tetragonal TcCr2O6 in P4_2/mnm by ML-r2SCAN+U -> spin polarization ratio at the Fermi energy (absolute value) 99.8 %
tetragonal Mn3Nb2Hf in P4/mmm by ML-DFT-r2SCAN -> real part of the dielectric function at 633 nm 17.5
monoclinic H4C5N4O in P2_1 by ML-r2SCAN+rVV10 shifted to the HSE06 gap -> predicted onset–gap separation (E_onset − E_gap) 0.061 eV
monoclinic S10H8O8Zn in C2/c by ML-DFT-r2SCAN -> non-SOC r2SCAN band gap 3.06 eV